Within ML-r²SCAN, Sc5ZrPt6 in Immm, #71 is found to have a Drude plasma energy ħΩ_p of 5.85 eV.